Surrogate-model predictions

We ran ML-r²SCAN+rVV10 on Al3Sc(111)/4H-structured SiC(10−10) (remark: this method failed its lab check) and found that its work of interfacial separation per unit area is 2.98 J m⁻².